Estimates for ideal, clean interfaces

We ran ML-r2SCAN+rVV10 on tetragonal Ir₃Si(110) on rhombohedral Sb(0001) and found that its separation work is 2.7 J/m2.
We ran ML-r2SCAN+rVV10 on hexagonal ZnS(101̄0) on emplectite BiCuS₂(001) and found that its separation work is 0.6 J/m2.
We ran ML-r2SCAN+rVV10 on Pm-3n Nb3Sn(100) on P-6m2 MoP(0001) and found that its separation work is 4.3 J/m2.
We ran ML-r2SCAN+rVV10 on cubic Yb(100) on tetragonal Sr₄As₂O(001) (remark: this method failed a lab check: work of separation) and found that its separation work is 0.7 J/m2.
We ran ML-r2SCAN+rVV10 on tetragonal TaAs(101) on tetragonal MoSi₂(001) and found that its separation work is 2.8 J/m2.
We ran ML-r2SCAN+rVV10 on CuAu-type NbIr(101) on B1 LiH(100) (remark: this method failed a lab check: work of separation) and found that its separation work is 1.5 J/m2.
We ran ML-r2SCAN+rVV10 on B2 YbIn(111) on trigonal Ti₆O(101̄0) and found that its separation work is 3 J/m2.
We ran ML-r2SCAN+rVV10 on cubic TiC(100) on tetragonal Ba₂SnO₄(001) (remark: this method failed a lab check: work of separation) and found that its separation work is 0.9 J/m2.
We ran ML-r2SCAN+rVV10 on tetragonal Ba₂CaWO₆(112) on cubic ZnSe(110) and found that its separation work is 0.9 J/m2.
We ran ML-r2SCAN+rVV10 on B2 TbZn(100) on cubic CuI(110) (remark: this method failed a lab check: work of separation) and found that its separation work is 1.8 J/m2.
We ran ML-r2SCAN+rVV10 on D0a Cu₃Al(100) on cubic PtAl(110) and found that its separation work is 3 J/m2.
When the Ir(111)/α-MoB-structured MoB(110) interface is calculated with ML-r2SCAN+rVV10 (remark: this method has passed no lab check, and failed one on pairs that react), the ideal work of separation (W_sep) is 4.6 J/m2.
We ran ML-r2SCAN+rVV10 on Cu3Au-type VIr₃(111) on tetragonal InGaSb₂(100) [zincblende (110)] (remark: this method failed a lab check: work of separation) and found that its separation work is 2.2 J/m2.
We ran ML-r2SCAN+rVV10 on hexagonal Mg(0001) on cubic BP(111)A (remark: this method failed a lab check: work of separation) and found that its separation work is 1.9 J/m2.
We ran ML-r2SCAN+rVV10 on the Au(001)/sinoite-structured Si₂N₂O(010) interface (remark: this method failed its lab check) and found that its ideal work of separation (W_sep) is 1.3 J/m2.
When triclinic Fe₃Al₂Si₃(001) on tetragonal Th₂N₂Te(101) is calculated with ML-r2SCAN+rVV10, the separation work is 2.3 J/m2.